monolayer WS2 on Mo(110) by ML-r²SCAN+rVV10 with HSE06 band edges (remark: this method failed a lab check) → electron barrier 0.75 eV
ML WSe$_{2}$/Ca$_{2}$N interface by ML-r²SCAN+rVV10 with HSE06 band edges (remark: this method failed a lab check) → electron barrier 0.58 eV
ML TiS$_{3}$/IrO$_{2}$ (110) interface by ML-r²SCAN+rVV10 with HSE06 band edges (remark: this method failed a lab check) → electron barrier 0.15 eV
monolayer SnS2 on Pb(111) by ML-r²SCAN+rVV10 with HSE06 band edges (remark: this method failed a lab check) → electron barrier 0.16 eV
monolayer arsenene on Hf(10-10) by ML-r²SCAN+rVV10 with HSE06 band edges (remark: this method failed a lab check) → electron barrier 1.35 eV
ML WSi$_{2}$N$_{4}$/TaSe$_{2}$ interface by ML-r²SCAN+rVV10 with HSE06 band edges (remark: this method failed a lab check) → electron barrier 2.33 eV
ML α-In$_{2}$Se$_{3}$ (tetrahedral In down)/Cu (100) interface by ML-r²SCAN+rVV10 with HSE06 band edges (remark: this method failed a lab check) → electron barrier 0.21 eV
ML WSi$_{2}$N$_{4}$/NbS$_{2}$ interface by ML-r²SCAN+rVV10 with HSE06 band edges (remark: this method failed a lab check) → electron barrier 2.39 eV